Estimated by a model fitted to DFT

Task: estimate the ML-estimated r²SCAN+rVV10 result for H-phase Ti<sub>2</sub>AlN(10-10)/TiO<sub>2</sub>(110) (P4<sub>2</sub>/mnm) (remark: this method failed a lab check: work of separation).
Answer: W<sub>sep</sub> 1.83 J/m^2